Surrogate-model predictions

Calculations on C on N's site next to Y on Si's site in β-Si3N4 in P63/m with ML-predicted hybrid DFT (HSE06) yield a binding energy of the complex (n-type limit, EF = Ec, energy released on pairing) of -1.26 eV.

Calculations on an Al(Ga)-Ta(Ga) pair in GaN with ML-estimated hybrid DFT (HSE06) yield a binding energy of the complex (neutral pair from neutral constituents, energy released on pairing) of 0.03 eV.

With surrogate hybrid DFT (HSE06), we obtain for a Sc(Zn)-Zn(i) pair in ZnO a binding energy of the complex (n-type limit, EF = Ec, energy released on pairing) of -0.26 eV.

With ML-hybrid DFT (HSE06), we obtain for a La(Hf)-Be(i) pair in monoclinic HfO2 a binding energy of the complex (La(Hf)′ + Be(i)^× ⇌ (La(Hf)-Be(i))′, energy released on pairing) of 0.29 eV.

With ML-predicted hybrid DFT (HSE06), we obtain for Ge on Si's site next to Ti on C's site in 4H-SiC in P63mc a binding energy of the complex (Ge(Si)^× + Ti(C)^•• ⇌ (Ge(Si)-Ti(C))^••, energy released on pairing) of 0.27 eV.

With ML-estimated hybrid DFT (HSE06), we obtain for a Sr(Hf)-W(Zr) pair in ordered Hf0.5Zr0.5O2 in Pc, #7 (an ordered alloy) a binding energy of the complex (Sr(Hf)′′ + W(Zr)^× ⇌ (Sr(Hf)-W(Zr))′′, energy released on pairing) of 0.18 eV.

With ML-hybrid DFT (HSE06), we obtain for a Ti(Zr)-Ti(Zr) pair in monoclinic ZrO2 a binding energy of the complex (Fermi level at the host's own trapped hole's level, energy released on pairing) of -0.08 eV.

Calculations on Be on Ga's site next to C on Sb's site in zinc-blende GaSb in F-43m with ML-hybrid DFT (HSE06) yield a binding energy of the complex (Be(Ga)′ + C(Sb)′ ⇌ (Be(Ga)-C(Sb))′′, energy released on pairing) of -0.45 eV.

With ML-predicted hybrid DFT (HSE06), we obtain for a vanadium interstitial neighboring interstitial Zn in InGaZnO4 in P2/m, #10 (an ordered alloy) a binding energy of the complex (neutral pair from neutral constituents, energy released on pairing) of 1.01 eV.

With ML-hybrid DFT (HSE06), we obtain for a C dopant on an O site neighboring a vanadium interstitial in A-La2O3 a binding energy of the complex (C(O)^× + vanadium(i)^•• ⇌ (C(O)-vanadium(i))^••, energy released on pairing) of 1.7 eV.

With ML-predicted hybrid DFT (HSE06), we obtain for a Sc(Si)-Sc(Si) pair in Si a binding energy of the complex (Sc(Si)^× + Sc(Si)^• ⇌ (Sc(Si)-Sc(Si))^•, energy released on pairing) of 1.53 eV.

With ML-estimated hybrid DFT (HSE06), we obtain for a F dopant on an O site neighboring a vanadium interstitial in rutile GeO2 in P42/mnm, #136 a binding energy of the complex (F(O)^• + vanadium(i)^× + e⁻ ⇌ (F(O)-vanadium(i))^×, energy released on pairing) of 0.53 eV.

With ML-hybrid DFT (HSE06), we obtain for a Ga dopant on a Si site neighboring a vanadium interstitial in α-quartz SiO2 in P3221, #154 a binding energy of the complex (Ga(Si)^× + vanadium(i)^•• ⇌ (Ga(Si)-vanadium(i))^••, energy released on pairing) of 1.58 eV.

Calculations on a Mo(Al)-Y(Al) pair in AlN with estimated hybrid DFT (HSE06) yield a binding energy of the complex (Mo(Al)^•• + Y(Al)^× ⇌ (Mo(Al)-Y(Al))^••, energy released on pairing) of 0.12 eV.

Calculations on a v(C)-F(i) pair in cubic diamond (C) with estimated hybrid DFT (HSE06) yield a binding energy of the complex (v(C)^• + F(i)′ ⇌ (v(C)-F(i))^×, energy released on pairing) of 5.01 eV.

Calculations on a La(Hf)-Nb(Si) pair in HfSiO4 in I41/amd, #141 with ML-predicted hybrid DFT (HSE06) yield a binding energy of the complex (n-type limit, EF = Ec, energy released on pairing) of -0.12 eV.

Calculations on a Si(Y)-Sn(Y) pair in cubic Y2O3 in Ia-3, #206 with ML-estimated hybrid DFT (HSE06) yield a binding energy of the complex (neutral pair from neutral constituents, energy released on pairing) of 2.39 eV.

Calculations on a Ca(B)-Ga(N) pair in cubic BN with surrogate hybrid DFT (HSE06) yield a binding energy of the complex (Ca(B)^• + Ga(N)^•• ⇌ (Ca(B)-Ga(N))^•••, energy released on pairing) of 4.71 eV.

With ML-predicted hybrid DFT (HSE06), we obtain for a La(Sc)-Zn(Sc) pair in cubic Sc2O3 in Ia-3, #206 a binding energy of the complex (neutral pair from neutral constituents, energy released on pairing) of 0.5 eV.

With estimated hybrid DFT (HSE06), we obtain for a P(Sn)-C(i) pair in alpha-SnO a binding energy of the complex (P(Sn)^• + C(i)^× ⇌ (P(Sn)-C(i))^•, energy released on pairing) of 1.96 eV.

With surrogate hybrid DFT (HSE06), we obtain for a Si(W)-Co(i) pair in 2H-WSe2 a binding energy of the complex (Si(W)′′ + Co(i)^• ⇌ (Si(W)-Co(i))′, energy released on pairing) of 1.15 eV.

With ML-predicted hybrid DFT (HSE06), we obtain for a Li(i)-O(i) pair in GaP a binding energy of the complex (neutral pair from neutral constituents, energy released on pairing) of 0.32 eV.

Calculations on a Mn dopant on a Cu site neighboring a vanadium interstitial in Cu2O in Pn-3m, #224 with ML-estimated hybrid DFT (HSE06) yield a binding energy of the complex (Mn(Cu)^× + vanadium(i)^× ⇌ (Mn(Cu)-vanadium(i))^×, energy released on pairing) of 0.89 eV.

Calculations on Bi on Ge's site next to interstitial Fe in diamond-cubic Ge in Fd-3m with ML-predicted hybrid DFT (HSE06) yield a binding energy of the complex (Bi(Ge)^• + Fe(i)^× ⇌ (Bi(Ge)-Fe(i))^•, energy released on pairing) of 0.05 eV.

Calculations on a P(Si)-Ni(i) pair in sinoite (Si2N2O) with ML-predicted hybrid DFT (HSE06) yield a binding energy of the complex (EF = Ev + Eg/2, energy released on pairing) of 0.39 eV.

Calculations on a F(S)-Cr(i) pair in 2H-WS2 with surrogate hybrid DFT (HSE06) yield a binding energy of the complex (neutral pair from neutral constituents, energy released on pairing) of 1.04 eV.

Calculations on a Sc dopant on a Ga site neighboring a vanadium interstitial in monoclinic Ga2O3 with ML-hybrid DFT (HSE06) yield a binding energy of the complex (neutral pair from neutral constituents, energy released on pairing) of 0.22 eV.

With estimated hybrid DFT (HSE06), we obtain for Si on Sn's site next to interstitial F in rutile SnO2 in P42/mnm a binding energy of the complex (Si(Sn)^× + F(i)′ ⇌ (Si(Sn)-F(i))′, energy released on pairing) of 0.21 eV.

With ML-hybrid DFT (HSE06), we obtain for a Ga(Al)-C(i) pair in θ-Al2O3 a binding energy of the complex (Ga(Al)^× + C(i)′′ ⇌ (Ga(Al)-C(i))′′, energy released on pairing) of 0.28 eV.

With ML-estimated hybrid DFT (HSE06), we obtain for a Fe(La)-Nb(La) pair in rhombohedral perovskite LaAlO3 a binding energy of the complex (p-type limit, EF = Ev, energy released on pairing) of -0.14 eV.

Calculations on a C(Si)-O(Ge) pair in zinc-blende Si0.5Ge0.5 (an ordered alloy) with ML-hybrid DFT (HSE06) yield a binding energy of the complex (neutral pair from neutral constituents, energy released on pairing) of 0.86 eV.

Calculations on a W(In)-Cu(i) pair in cubic In2O3 with ML-predicted hybrid DFT (HSE06) yield a binding energy of the complex (W(In)^••• + Cu(i)^• ⇌ (W(In)-Cu(i))^••••, energy released on pairing) of -0.92 eV.